Machine-learning estimates, not calculations

## m-ZrO2, tungsten at a zirconium site paired with a copper interstitial
surrogate HSE06 results
remark: shallow levels aren't counted
transition level above valence band (0/-1): 4.59 eV

## 4H-SiC (P63mc), K substituting for C directly beside substitutional Mg on the Si site
surrogate HSE06 results
remark: shallow levels aren't counted
+3/+2 level, VBM-referenced: 0.49 eV